Predictions of a model fitted to DFT for known or invented materials:

With ML-r2SCAN meta-GGA, we obtain for Pd2CuZn6 (P-3m1) an average sound speed v_avg of 2.05 km s⁻¹.